Estimated by a model fitted to DFT

Task: estimate the surrogate r2SCAN+rVV10 result for P4/nmm BiOBr(001) on Fm-3m RbH(100).
Answer: work of separation W_sep 0.23 J m⁻²

Q: What does surrogate r2SCAN+rVV10 give for cubic Bi2Ir2O7(100)/tetragonal RuIn3(001) (remark: this method failed a lab check: work of separation)?
A: The work of separation W_sep is 3.03 J m⁻².

Q: What does surrogate r2SCAN+rVV10 give for cubic AlP(110)/rhombohedral Ba2NF(10-14)?
A: The work of separation W_sep is 1.08 J m⁻².

Q: What does surrogate r2SCAN+rVV10 give for orthorhombic Ru5Si3(100)/orthorhombic InSbS3(001) (remark: this method failed a lab check: work of separation)?
A: The work of separation W_sep is 2.9 J m⁻².

Task: estimate the surrogate r2SCAN+rVV10 result for tetragonal Ba2ZrO4(001)/cubic MgSe2(100).
Answer: work of separation W_sep 0.44 J m⁻²

Q: What does surrogate r2SCAN+rVV10 give for tetragonal NbPd3(001)/cubic RbCaF3(100) (remark: this method failed a lab check: work of separation)?
A: The work of separation W_sep is 1.02 J m⁻².

Q: What does surrogate r2SCAN+rVV10 give for orthorhombic CrB(111)/monoclinic LaNbO4(110) (remark: this method failed a lab check: work of separation)?
A: The work of separation W_sep is 0.87 J m⁻².

Task: estimate the surrogate r2SCAN+rVV10 result for hexagonal Co(10-10)/cubic Yb(111).
Answer: work of separation W_sep 2.86 J m⁻²

Q: What does surrogate r2SCAN+rVV10 give for tetragonal Mo3B2(110)/rhombohedral KHoS2(10-14) (remark: this method failed a lab check: work of separation)?
A: The work of separation W_sep is 1.76 J m⁻².

Q: What does surrogate r2SCAN+rVV10 give for cubic LaRh2(111)/tetragonal V5Si3(101)?
A: The work of separation W_sep is 3.51 J m⁻².

Task: estimate the surrogate r2SCAN+rVV10 result for cubic TiTc(100)/cubic BP(100) (remark: this method failed a lab check: work of separation).
Answer: work of separation W_sep 5.86 J m⁻²

Task: estimate the surrogate r2SCAN+rVV10 result for cubic TiRu(100)/cubic HoAs(100).
Answer: work of separation W_sep 2.6 J m⁻²